LaHfScS5 [Pnma] by ML-r²SCAN+rVV10 (remark: without LO-TO splitting) → highest-frequency Γ mode without LO–TO splitting 386 cm^-1
Cs2SO4 (cesium sulfate) [R-3] by ML-r2SCAN meta-GGA (remark: without LO-TO splitting) → highest-frequency Γ mode without LO–TO splitting 1120 cm^-1
Sr2LiScO4 [P4/mmm] by ML-r2SCAN meta-GGA (remark: without LO-TO splitting) → highest-frequency Γ mode without LO–TO splitting 648 cm^-1
Li2SrZrF8 [I-4] by ML-r2SCAN meta-GGA (remark: without LO-TO splitting) → highest-frequency Γ mode without LO–TO splitting 550 cm^-1
Tm3Lu3Al2O12 [Aem2] by ML-r²SCAN+rVV10 (remark: without LO-TO splitting) → highest-frequency Γ mode without LO–TO splitting 777 cm^-1
Zn2Al2O7 [C2/m] by ML-r²SCAN+U (remark: without LO-TO splitting) → highest-frequency Γ mode without LO–TO splitting 1202 cm^-1
SrGe4O9 [P321] by ML-r2SCAN meta-GGA (remark: without LO-TO splitting) → highest-frequency Γ mode without LO–TO splitting 912 cm^-1
CeCo4Bi12 [Im-3] by ML-r2SCAN meta-GGA (remark: without LO-TO splitting) → highest-frequency Γ mode without LO–TO splitting 194 cm^-1
Sr2Mg7Mn2Si2O15 [Cm] by ML-r²SCAN+U (remark: without LO-TO splitting) → highest-frequency Γ mode without LO–TO splitting 937 cm^-1
Ta3Bi9TeS3O12 [Ama2] by ML-r2SCAN meta-GGA (remark: without LO-TO splitting) → highest-frequency Γ mode without LO–TO splitting 714 cm^-1
SmMo2SbO9 [C2/c] by ML-r2SCAN meta-GGA (remark: without LO-TO splitting) → highest-frequency Γ mode without LO–TO splitting 985 cm^-1
SrMgTe2O6 [P1] by ML-r2SCAN meta-GGA (remark: without LO-TO splitting) → highest-frequency Γ mode without LO–TO splitting 781 cm^-1
NaBa2BiTe [P4/nmm] by ML-r²SCAN+rVV10 (remark: without LO-TO splitting) → highest-frequency Γ mode without LO–TO splitting 169 cm^-1
Cl2VB [Fm-3m] by ML-r2SCAN meta-GGA (remark: without LO-TO splitting) → highest-frequency Γ mode without LO–TO splitting 807 cm^-1
K2AgVO4 [C2/m] by ML-r2SCAN meta-GGA (remark: without LO-TO splitting) → highest-frequency Γ mode without LO–TO splitting 867 cm^-1
AuCo3As2 [P6/mmm] by ML-r2SCAN meta-GGA (remark: without LO-TO splitting) → highest-frequency Γ mode without LO–TO splitting 315 cm^-1
Y6Be5ZnRh6 [P-31c] by ML-r2SCAN meta-GGA (remark: without LO-TO splitting) → highest-frequency Γ mode without LO–TO splitting 495 cm^-1
PrOsO4 [P2_1/c] by ML-r²SCAN+U (remark: without LO-TO splitting) → highest-frequency Γ mode without LO–TO splitting 776 cm^-1
Hf5Pb4 [P4_12_12] by ML-r2SCAN meta-GGA (remark: without LO-TO splitting) → highest-frequency Γ mode without LO–TO splitting 187 cm^-1
Ba3Tb4O9 [R32] by ML-r2SCAN meta-GGA (remark: without LO-TO splitting) → highest-frequency Γ mode without LO–TO splitting 660 cm^-1
CdNi7 [Fm-3m] by ML-r2SCAN meta-GGA (remark: without LO-TO splitting) → highest-frequency Γ mode without LO–TO splitting 285 cm^-1
AlPON2 [C2/c] by ML-r2SCAN meta-GGA (remark: without LO-TO splitting) → highest-frequency Γ mode without LO–TO splitting 1134 cm^-1
RbNaCdO2 [P1] by ML-r2SCAN meta-GGA (remark: without LO-TO splitting) → highest-frequency Γ mode without LO–TO splitting 498 cm^-1
MgAs2 [P41212] by ML-r²SCAN+rVV10 (remark: without LO-TO splitting) → highest-frequency Γ mode without LO–TO splitting 316 cm^-1
Na6SnO5 [I4mm] by ML-r2SCAN meta-GGA (remark: without LO-TO splitting) → highest-frequency Γ mode without LO–TO splitting 594 cm^-1
RaCa2NbAl5O13 [R3] by ML-r2SCAN meta-GGA (remark: without LO-TO splitting) → highest-frequency Γ mode without LO–TO splitting 931 cm^-1
RbBa2GaTe4 [Pnma] by ML-r²SCAN+rVV10 (remark: without LO-TO splitting) → highest-frequency Γ mode without LO–TO splitting 211 cm^-1
NaCa2AlCdSeS4 [P-1] by ML-r2SCAN meta-GGA (remark: without LO-TO splitting) → highest-frequency Γ mode without LO–TO splitting 473 cm^-1
Mn2HfSe4 [C2/m] by ML-r²SCAN+rVV10 (remark: without LO-TO splitting) → highest-frequency Γ mode without LO–TO splitting 239 cm^-1
Sm(HCO2)3 (samarium formate) [R3m] by ML-r2SCAN meta-GGA (remark: without LO-TO splitting) → highest-frequency Γ mode without LO–TO splitting 3082 cm^-1
K2Na2BeP2 [Cmcm] by ML-r²SCAN+rVV10 (remark: without LO-TO splitting) → highest-frequency Γ mode without LO–TO splitting 855 cm^-1
Sc6WO12 [R-3] by ML-r2SCAN meta-GGA (remark: without LO-TO splitting) → highest-frequency Γ mode without LO–TO splitting 833 cm^-1